formula, symmetry, system, method, remark, result
antimony(V) sulfide (Sb2S5), Pccn, -, ML-HSE06 hybrid DFT, -, predicted band-gap energy 1.9 eV
Au2ZnS3, Cc, (111) surface, ML-r2SCAN+rVV10, -, surface energy σ 0.5 J m⁻²
Bi2Se2AtBr, Pmma, temperature: 300, ML-r2SCAN+rVV10, -, "directionally averaged lattice thermal conductivity κl at 300 K for a monoisotopic composition (Peierls–Boltzmann equation, r2SCAN) 1.0 W/mK"
ReMgEu2O6(001), P2_1/c, -, ML-r2SCAN meta-GGA, -, E_vac − EF 2.9 eV
Pt2OsZn2O8, P4/mbm, -, ML-r2SCAN meta-GGA, -, static k value 14
1L WSi2N4/tantalum carbide (100) interface, -, -, ML-r2SCAN+rVV10 with HSE06 band edges, this method failed a lab check, n-type Schottky barrier 0.4 eV
YCoNi, Imma, (121) surface, ML-DFT (PBEsol), -, E_vac − EF 3.5 eV
Au3Mg5(10-12), P6_3/mcm, -, ML-r2SCAN meta-GGA, -, surface energy σ 0.9 J m⁻²
Ta6CN2, P312, -, ML-DFT (PBEsol), -, bulk elastic modulus 301 GPa
ZrCaSi3O9, P-6c2, -, ML-r2SCAN meta-GGA, without LO-TO splitting, highest phonon wavenumber at q = 0 (without LO–TO splitting) 1134 cm⁻¹
STO (SrTiO3), C2/c, -, ML-r2SCAN meta-GGA, -, clamped-ion permittivity ε∞ computed with the r2SCAN functional 3.4
amorphous hafnium oxide covered by crystalline W3Mg, -, -, ML-r2SCAN meta-GGA, a learned potential made the glass; this method failed a lab check, effective work function (EWF) 3.8 eV